monoclinic BiZn4O10B3 (Cm, No. 8) was studied in ML-hybrid DFT (HSE06), where its electronic permittivity equals 3.36.
Y3Al9H8C10N20 (Cm) was studied in ML-DFT (r2SCAN), where its formation energy equals -0.73 eV/atom.
Ag2CuMnO4 (C2/m) was studied in ML-r²SCAN+U, where its predicted band gap equals 0.67 eV.
Within ML-DFT (r2SCAN), Sr in dilute solid solution in face-centered cubic palladium is found to have a heat of solution from its element of -0.58 eV.